Output of a DFT surrogate for materials that may not exist:

With ML-r2SCAN+rVV10, we obtain for Chevrel-phase UMo6S8 (temperature: 300) an isotopically pure average lattice thermal conductivity at 300 K (r2SCAN, BTE) of 4 W/(m K).

Calculations on BiSi2Se6 (P-1) (at 300 kelvin) with ML-DFT-r2SCAN yield an isotopically pure lattice thermal conductivity of 0.9 W/(m K).

With ML-DFT-r2SCAN, we obtain for ordered NaSi0.5Ge0.5AgO3 (P31) an isotopically pure average lattice thermal conductivity at 300 K (r2SCAN, BTE) of 1.1 W/(m K).

Calculations on Be3Si2O7 (P21) (temperature: 300) with ML-DFT-r2SCAN yield an isotopically pure average lattice thermal conductivity at 300 K (r2SCAN, BTE) of 37 W/(m K).

With ML-r2SCAN+U, we obtain for GaCrSiO6 (P42nm) (at 300 kelvin) an isotopically pure lattice thermal conductivity of 11 W/(m K).

With ML-DFT-r2SCAN, we obtain for MgBeSn2P4 (I-4) (at 300 kelvin) an isotopically pure lattice thermal conductivity of 23 W/(m K).

Calculations on BaCaMgSbP (Cmc21) (at 300 K) with ML-r2SCAN+rVV10 yield an isotopically pure lattice thermal conductivity of 2.6 W/(m K).

With ML-DFT-r2SCAN, we obtain for LiBa4Mo2N7 (P2/c) (temperature: 300) an isotopically pure average lattice thermal conductivity at 300 K (r2SCAN, BTE) of 1.7 W/(m K).

With ML-r2SCAN+rVV10, we obtain for CaBeI4 (I41/a) an isotopically pure average lattice thermal conductivity at 300 K (r2SCAN, BTE) of 0.7 W/(m K).

With ML-DFT-r2SCAN, we obtain for ordered MgGe0.5Si0.5N2 (I-4) an isotopically pure average lattice thermal conductivity at 300 K (r2SCAN, BTE) of 67 W/(m K).

Calculations on Mg3TeSe2 (P31) (temperature: 300) with ML-r2SCAN+rVV10 yield an isotopically pure average lattice thermal conductivity at 300 K (r2SCAN, BTE) of 8 W/(m K).

Calculations on alpha-Cu2V2O7 with ML-DFT-r2SCAN yield an isotopically pure average lattice thermal conductivity at 300 K (r2SCAN, BTE) of 1.2 W/(m K).

With ML-r2SCAN+U, we obtain for MnAl2O4 (Fd-3m) (at 300 kelvin) an isotopically pure lattice thermal conductivity of 20 W/(m K).

With ML-r2SCAN+U, we obtain for AcMn2PaO8 (I-4) (at 300 kelvin) an isotopically pure lattice thermal conductivity of 5 W/(m K).

With ML-r2SCAN+rVV10, we obtain for Cu6PS5Br (R3c) (temperature: 300) an isotopically pure average lattice thermal conductivity at 300 K (r2SCAN, BTE) of 0.9 W/(m K).

With ML-r2SCAN+U, we obtain for Ba2Ti2P4Se7O7 (P-1) (at 300 kelvin) an isotopically pure lattice thermal conductivity of 0.9 W/(m K).